Surrogate-model predictions for possibly hypothetical materials

ML-DFT-r2SCAN run on lanthanum yttrium germanide (LaYGe) in Pnma, no. 62, (112) surface plane finished: work function = 3.12 eV